However they are worded, all statements below give machine-learned estimates of the named method's results, not calculations or measurements. Some random noise has been added.

Question: For an interface between ScRh (relaxed from COD 2310892) and Si(001) containing substitutional N (remark: an idealized interface), what is the segregation energy (energy change on moving the dopant from inside the semiconductor to its most stable interface site) in surrogate r2SCAN? Answer: about -2.7 eV.
With exchange and correlation described by surrogate r2SCAN, the interfacial segregation energy for a single Cl interstitial at the Ti2Cu3/Si(110) interface (remark: an idealized interface) is about -3.6 eV.
This section concerns an extra Ag atom between lattice sites at the junction of ZrGe and Ge(001) (remark: an idealized interface), whose solute segregation energy (energy with the dopant at its preferred interface site less that with it in the semiconductor) in surrogate r2SCAN is -1.4 eV.
Based on surrogate r2SCAN, the segregation energy (energy change on moving the dopant from inside the semiconductor to its most stable interface site) for Sn occupying one Si site at the Re2P/Si(001) interface (remark: an idealized interface) is estimated at about -0.4 eV.
In this work, the interface segregation energy (lowest-energy interface site minus semiconductor bulk site) for the Bi-on-Si substitution at the Si(001) face beneath a layer of amorphous In0.8Nb0.2O1.7 (remark: an idealized interface; a learned potential made the glass) at the surrogate r2SCAN level is about -1.3 eV.
For the Ag_i defect placed at the Pt (fcc)-on-Si(001) interface (remark: an idealized interface), the interfacial segregation energy expected from surrogate r2SCAN is -2.7 eV.
